Ba-Au-Zn compound Ba2AuZn3 (Fmmm)
functional: ML-r2SCAN
bulk-to-shear modulus ratio: 3.47

Al3B2Ga3Ge4Hf6 (P4/mmm)
functional: ML-r2SCAN
bulk-to-shear modulus ratio: 1.64

nickel erbium selenide (Ni5ErSe2) (I4/mmm)
functional: ML-r2SCAN+rVV10
bulk-to-shear modulus ratio: 1.57

Zr-Ta-Nb-Ga compound Zr2Ta4Nb9Ga3 (P4_2)
functional: ML-r2SCAN
bulk-to-shear modulus ratio: 3.35

Ca2AlGe2 (C2/m)
functional: ML-r2SCAN
bulk-to-shear modulus ratio: 1.80

lanthanum rhodium boride (LaRhB6) (P4/mmm)
functional: ML-r2SCAN
bulk-to-shear modulus ratio: 1.42

Y2Co3Sn2 (R3m)
functional: ML-r2SCAN
bulk-to-shear modulus ratio: 1.68

Mg-Zn-Ga-Al compound Mg3Zn2Ga4Al2 (R3m)
functional: ML-r2SCAN
bulk-to-shear modulus ratio: 2.11

KS8Sb5 (F-43m)
functional: ML-r2SCAN+rVV10
bulk-to-shear modulus ratio: 4.57

Ba-Zr-Cu-Mo compound Ba2ZrCuMo3 (R-3m)
functional: ML-r2SCAN
bulk-to-shear modulus ratio: 2.30

Te5Y3 (C2/c)
functional: ML-r2SCAN
bulk-to-shear modulus ratio: 1.97

Mg-Pt-Au compound Mg6Pt6Au (C2/m)
functional: ML-r2SCAN
bulk-to-shear modulus ratio: 2.26

cadmium manganese uranium oxide (CdMn2UO6) (P-1)
functional: ML-r2SCAN+U
bulk-to-shear modulus ratio: 2.79

lanthanum manganese chromium germanide (LaMnCrGe2) (I-4m2)
functional: ML-r2SCAN
bulk-to-shear modulus ratio: 1.41

AgFe2Sb5 (I4/mcm)
functional: ML-r2SCAN
bulk-to-shear modulus ratio: 2.56

lanthanum gallium hydride (La4Ga4H5) (C2/m)
functional: ML-r2SCAN+rVV10
bulk-to-shear modulus ratio: 1.46

Ac2VIrO7 (C2)
functional: ML-r2SCAN
bulk-to-shear modulus ratio: 2.57

magnesium bismuth gallium nitride (Mg6Bi2GaN) (P2_1)
functional: ML-r2SCAN
bulk-to-shear modulus ratio: 1.95

Sr2TlCu2FeO7 (Ima2)
functional: ML-r2SCAN+U
bulk-to-shear modulus ratio: 2.26

Mg2Be9N7 (P63/mmc)
functional: ML-r2SCAN
bulk-to-shear modulus ratio: 1.251

platinum antimonide (Pt8Sb) (I4/mmm)
functional: ML-r2SCAN
bulk-to-shear modulus ratio: 5.18

RuAs3 (P-1)
functional: ML-r2SCAN
bulk-to-shear modulus ratio: 1.46

Pb3RuO7 (Cmmm)
functional: ML-r2SCAN
bulk-to-shear modulus ratio: 2.41

Mo3Pd (Pm-3n)
functional: ML-r2SCAN
bulk-to-shear modulus ratio: 2.91

Be2Bi2O7Si (P-42_1m)
functional: ML-r2SCAN
bulk-to-shear modulus ratio: 1.79

scandium aluminum silicide (ScAlSi) (Pnma)
functional: ML-r2SCAN
bulk-to-shear modulus ratio: 1.53

strontium pyroniobate (Imma)
functional: ML-r2SCAN
bulk-to-shear modulus ratio: 1.71

LaMn2Ge2 (I4/mmm)
functional: ML-r2SCAN
bulk-to-shear modulus ratio: 1.44

scandium silver phosphide (ScAg4P2) (P4_2/mnm)
functional: ML-r2SCAN
bulk-to-shear modulus ratio: 3.47

As2Fe3In3O2S9 (P6_3/mmc)
functional: ML-r2SCAN+U
bulk-to-shear modulus ratio: 2.09

Ca-Mg-Zn compound CaMgZn4 (F-43m)
functional: ML-r2SCAN
bulk-to-shear modulus ratio: 2.70

Ge2PtSe8 (C2/m)
functional: ML-r2SCAN
bulk-to-shear modulus ratio: 1.85